Values estimated by a neural network for possibly hypothetical materials (not first-principles results)

formula & space group & method & remark & result \\
\hline
I41md NbAs(001) on Cmc21 Rb2S3(110) & - & ML-r2SCAN+rVV10 with HSE06 band edges & this method failed a lab check & n-type Schottky barrier 1.62 eV \\
Al2Rh4MnCr & No. 123 & ML-DFT (r2SCAN) & - & electrical resistivity at 300 K 33.1 uOhm cm \\
In0.25Ga0.75As/In0.5Al0.5As on In0.25Ga0.75As(001) & - & ML-HSE06 + spin-orbit coupling & this method failed a lab check & CBM of the second layer relative to the first layer 0.41 eV \\
Fm-3m MgO(100) on P-3m1 TiS2(0001) & - & ML-r2SCAN+rVV10 with HSE06 band edges & - & VBM of the film relative to the substrate -0.79 eV \\